Machine-learning estimates for known or invented materials (not calculations)

Calculations on W2InGaO8(111) surface (Fmm2, orthorhombic) (from the bulk band edges) with ML-r²SCAN+U yield an ionization energy of 6.16 eV.
With ML-HSE, we obtain for the (010) surface of KVP2O7 (P21/c) (from the bulk band edges) an ionization energy of 6.48 eV.
Calculations on the (11-1) surface of GaPO4·H2O (C2/c) (from the bulk band edges) with ML-HSE yield an ionization energy of 9.38 eV.
Calculations on a (3-1-21) slab of yttrium(III) chloride (YCl3) (R-3, rhombohedral) (from the bulk band edges) with ML-r²SCAN+rVV10 yield an ionization energy of 8.62 eV.
With ML-HSE, we obtain for CuNdOTe(001) surface (P4/nmm, tetragonal) (from the bulk band edges) (remark: 4f levels left out) an ionization energy of 5.29 eV.
Calculations on the (100) surface of BaCaCdO3 (C2/m) (from the bulk band edges) with ML-HSE yield an ionization energy of 4.49 eV.
Calculations on MgCaSiS4(121) surface (Pnma, orthorhombic) (from the bulk band edges) with ML-HSE yield an ionization energy of 7.15 eV.
Calculations on CaAg2Ti2O6(01-18) surface (R-3, rhombohedral) (from the bulk band edges) with ML-HSE yield an ionization energy of 6.35 eV.
With ML-r²SCAN, we obtain for V2SrTeO9(001) surface (P21, monoclinic) (from the bulk band edges) an ionization energy of 7.82 eV.
With ML-r²SCAN, we obtain for C10H8AgCuN5O8(001) surface (P-1, triclinic) (from the bulk band edges) an ionization energy of 6.02 eV.
Calculations on the (10-1) surface of BaCaSc2C2F2 (P21/m) (from the bulk band edges) with ML-HSE yield an ionization energy of 2.66 eV.
Calculations on a (100) slab of lanthanum oxide hydroxide (LaO(OH)) (P21/m, monoclinic) (from the bulk band edges) with ML-HSE yield an ionization energy of 5.68 eV.
Calculations on a (101) slab of cesium hexaiodotellurate (Cs2TeI6) (P4/mnc, tetragonal) (from the bulk band edges) with ML-r²SCAN+rVV10 yield an ionization energy of 5.95 eV.
With ML-r²SCAN, we obtain for Cu2PbF6(10-10) surface (P-31m, trigonal) (from the bulk band edges) an ionization energy of 6.34 eV.
Calculations on the (302) surface of Na2CaTaAs3 (Pnma) (from the bulk band edges) with ML-HSE yield an ionization energy of 3.84 eV.
Calculations on In11SbAs4P6(110) surface (Cc, monoclinic) (from the bulk band edges) with ML-r²SCAN+rVV10 yield an ionization energy of 5.07 eV.
With ML-r²SCAN+rVV10, we obtain for UBa2K3S6(241) surface (C2/m, monoclinic) (from the bulk band edges) an ionization energy of 4.07 eV.
Calculations on a (210) slab of rhodium sesquioxide(II) (from the bulk band edges) with ML-HSE yield an ionization energy of 6.61 eV.
With ML-HSE, we obtain for Sc5CdLu5SiO18(-111) surface (P1, triclinic) (from the bulk band edges) an ionization energy of 7.00 eV.
Calculations on CsHWO4(010) surface (P21/c, monoclinic) (from the bulk band edges) with ML-HSE yield an ionization energy of 7.70 eV.
Calculations on B2CO(102) surface (I-42d, tetragonal) (from the bulk band edges) with ML-HSE yield an ionization energy of 6.39 eV.
Calculations on CdRbAs(001) surface (Pnma, orthorhombic) (from the bulk band edges) with ML-HSE yield an ionization energy of 2.09 eV.
Calculations on the (10-14) surface of Bi2SeS2 (R-3m) (from the bulk band edges) with ML-r²SCAN+rVV10 yield an ionization energy of 5.47 eV.
Calculations on the (001) surface of KCuZr2F11 (P-1) (from the bulk band edges) with ML-HSE yield an ionization energy of 9.23 eV.
Calculations on MoBi2O6(121) surface (Pbca, orthorhombic) (from the bulk band edges) with ML-r²SCAN yield an ionization energy of 7.00 eV.
Calculations on AuPdHgAg2InS5(001) surface (P-1, triclinic) (from the bulk band edges) with ML-r²SCAN yield an ionization energy of 5.48 eV.
With ML-HSE, we obtain for the (111) surface of NiF2 (Fm-3m) (from the bulk band edges) an ionization energy of 9.38 eV.
With ML-HSE, we obtain for a (010) slab of indium(III) phosphate (InPO4) (P2/c, monoclinic) (from the bulk band edges) an ionization energy of 9.50 eV.
Calculations on the (10-1) surface of CaGeS3 (P21/c) (from the bulk band edges) with ML-HSE yield an ionization energy of 6.49 eV.
With ML-r²SCAN+U, we obtain for GdInO4(100) surface (Cmmm, orthorhombic) (from the bulk band edges) an ionization energy of 6.25 eV.
Calculations on SnMgSe2(210) surface (Pnma, orthorhombic) (from the bulk band edges) with ML-r²SCAN+rVV10 yield an ionization energy of 5.43 eV.
With ML-r²SCAN, we obtain for the (22-3) surface of Mg4Cd2Hg3Se9 (Cc) (from the bulk band edges) an ionization energy of 6.06 eV.